A fitted model's guesses for real and hypothetical materials (not calculations):

ML-r²SCAN+rVV10 gives non-crystalline Se41Ge32Te27 (remark: a learned potential made the glass) a tensile modulus of 19 GPa.
ML-r2SCAN gives tetragonal Pd2AlP(001) surface [P4/nmm] an adsorption energy E_ads of F at the r2SCAN level of -0.6 eV.
ML-r2SCAN gives cubic Tl3TaTe4(100) surface [I-43m] a surface energy of 0.1 J/m^2.
ML-r2SCAN gives tetragonal Ca2SiCu4Ga3 [P-4m2] a ΔEf of -0.3 eV atom⁻¹.
ML-HSE06 gives monoclinic Si10H20C9SN4O7 [P2] a predicted bandgap energy of 5.1 eV.
ML-r²SCAN with HSE06's shift gives amorphous Si48Ta40Al12 oxide (remark: a learned potential made the glass; this method failed a lab check) a predicted Tauc gap of 5.1 eV.
ML-r²SCAN+rVV10 predicts that monolayer HfSe2 on Ir(110) has a rigid work of separation of 1.6 J/m^2.
ML-r²SCAN+rVV10 predicts that rhombohedral NaGa(CO3)2(2-1-16) surface [R-3] has a surface energy of 0.7 J/m^2.
ML-r²SCAN+rVV10 predicts that P42/mnm IrO2(101) on F-43m CuI(110) (remark: this method failed a lab check) has a work per unit area to separate the interface into two free surfaces of 0.8 J/m^2.
ML-r²SCAN+rVV10 gives non-crystalline Ge54Te24Se13Sb9 (remark: a learned potential made the glass) a formation energy of 0.1 eV atom⁻¹.
ML-r²SCAN+rVV10 predicts that orthorhombic La3AsS6 [Cmc2_1] has a hole effective mass mh* of 1.9 m_0.
ML-HSE06 predicts that non-crystalline SiO2-MgO-Sc2O3 (44.2 mol% MgO and 5.3 mol% Sc2O3, balance SiO2) (remark: a learned potential made the glass) has a predicted gap with tail states of 5.5 eV.